Formula, Space group, Functional, Plasma frequency [eV]
Ta₂GaC, No. 166, ML-r2SCAN, 5.34
Mn₄PbAs₂, No. 166, ML-r2SCAN, 2.50
ScPdIn, No. 189, ML-r2SCAN, 3.57
ordered Nb₃.₇₅Ta₀.₂₅Fe, No. 123, ML-r2SCAN, 4.26
Mg₂Pd₆B, No. 123, ML-r2SCAN, 4.15
TaAg₂Al₅, No. 51, ML-r2SCAN, 3.88
Nb₃VC₃, No. 25, ML-r2SCAN, 3.34
Sr₁₂Ca₃Mg₁₉Sc₁₂Fe₂, No. 123, ML-r2SCAN, 2.17